{"formula": "indium gallium telluride (InGaTe3)", "sg": "Cm", "case": "temperature: 300", "xc": "ML-r2SCAN meta-GGA", "mean lattice thermal conductivity with one isotope of each element at 300 K by the Boltzmann equation in r2SCAN [W/(m K)]": 2.4}